Machine-learning estimates, not calculations

surrogate r2SCAN predicts that interstitial H (H_i) diffusion in nickel monosilicide [Pnma, No. 62] (orthorhombic) has a migration barrier of 0.53 eV. surrogate r2SCAN predicts that interstitial Ti (Ti_i) diffusion in magnesium monoxide [Fm-3m, No. 225] (rock-salt, +3 charge state) has a migration barrier of 1.76 eV. ML-HSE06 gives vacancy-mediated As diffusion on the O sublattice in zirconium(IV) silicate [I41/amd, No. 141] (zircon-type, +1 charge state) a migration barrier of 2.69 eV. ML-predicted r2SCAN gives interstitial S (S_i) diffusion in germanium(IV) oxide [P42/mnm, No. 136] (rutile, neutral) a migration barrier of 0.96 eV. surrogate r2SCAN gives N migration by the interstitial mechanism in YF3 [Pnma] (orthorhombic, charge -1) a migration barrier of 0.89 eV. ML-r2SCAN predicts that P migration by the interstitial mechanism in Al2O3 [R-3c] (corundum, charge +3) has a migration barrier of 2.78 eV. surrogate r2SCAN predicts that vacancy-mediated Cd diffusion on the C sublattice in tantalum(IV) carbide [Fm-3m, No. 225] (rock-salt) has a migration barrier of 4.02 eV. ML-predicted r2SCAN predicts that Sb migration by the interstitial mechanism in Ge [Fd-3m] (diamond-cubic, charge -1) has a migration barrier of 0.98 eV.